compound  space group  system  theory  remark  result
C8H7ClN2  C2/c  -  ML-r2SCAN+rVV10  -  ΔEf -0.03 eV/atom
Ra2Na2Al4Ge2Te2O19  P1  -  ML-r2SCAN+U  without LO-TO splitting  maximum zone-center phonon frequency (no LO-TO splitting) 871 cm⁻¹
CaBaO3  Pnma  -  ML-r2SCAN+rVV10  -  rigidity modulus 47.4 GPa
Sn13Rh4Pt15N6 (210) surface  Pm-3m  -  ML-DFT (PBEsol)  -  surface energy γ 0.96 J/m^2
LaMg2Si2  P4/mmm  (111) surface  ML-DFT (r2SCAN)  -  E_vac − EF 3.75 eV
Ru(11-20)–monolayer α-In2Se3 (octahedral In down) interface  -  -  ML-r2SCAN+rVV10  -  unrelaxed work of separation W_sep 4.66 J/m^2
K0.5Na0.5Ta0.75Sb0.25O3/NaTaO3 on Ba0.5Sr0.5Hf0.75Ti0.25O3(001)  -  -  an ML model of a dielectric-dependent hybrid with spin–orbit coupling  this method failed a lab check  valence-band edge of K0.5Na0.5Ta0.75Sb0.25O3 above that of NaTaO3 -0.16 eV
YOI (yttrium oxide iodide)  P4/nmm  -  ML-DFT (r2SCAN)  -  rigidity modulus 18.3 GPa
amorphous La0.46Zn0.38In0.16O1.31  -  -  ML-r2SCAN+rVV10  a learned potential made the glass  gravimetric density 6.18 g/cm3
CoSe2 (cobalt diselenide)  Pnnm  Se and Co on each other's sites, charge: 0  ML-DFT (r2SCAN)  -  ΔE for site exchange of a nearby atom pair 3.94 eV
CoSnGe  F-43m  -  ML-DFT (r2SCAN)  -  room-temperature resistivity 16.6 μΩ·cm
Cd(0001)/VB(111) interface  -  -  ML-r2SCAN+rVV10  this method failed a lab check  interfacial cleavage energy 1.92 J/m^2
VTe2–monolayer PtTe2 interface  -  -  ML-r2SCAN+rVV10 with HSE06 band edges  this method failed a lab check  n-type Schottky barrier height 0.75 eV
face-centered cubic Rh(111) on top of chalcopyrite CuBS2(103), fit 4  -  -  ML-r2SCAN+rVV10  this method failed a lab check  work of separation (WoS) 2.12 J/m^2
Ca2TiSnO6  Fm-3m  -  ML-DFT (r2SCAN)  -  bulk modulus 183 GPa
Ag(001)/BaF2(111) interface  -  -  ML-r2SCAN+rVV10 with HSE06 band edges  -  n-type Schottky barrier height 3.38 eV
C10H8N2O7P2Sn3  P-1  -  ML-r2SCAN+rVV10  -  ΔEf -0.67 eV/atom
Rb2SnS3  P21  -  ML-r2SCAN+rVV10  -  ΔEf -1.11 eV/atom
Ba6TiO8  Fm-3m  -  ML-DFT (r2SCAN)  -  static dielectric constant 37.3
AlAs/In0.1875Al0.8125As on In0.43Ga0.57As(001)  -  -  ML-HSE06 with spin–orbit coupling  this method failed a lab check  conduction-band edge of In0.1875Al0.8125As above that of AlAs 0.15 eV
Zr9As2P (101) surface  P4/mmm  -  ML-r2SCAN+rVV10  -  surface energy γ 1.90 J/m^2
Sc3Nb4FeC8  Pm-3  -  ML-DFT (r2SCAN)  -  rigidity modulus 163 GPa
SiNCl3  C2/m  -  ML-r2SCAN+U+rVV10  -  predicted band gap 5.09 eV
BaYNi2Ge4  Pmm2  -  ML-DFT (r2SCAN)  -  ΔEf -0.60 eV/atom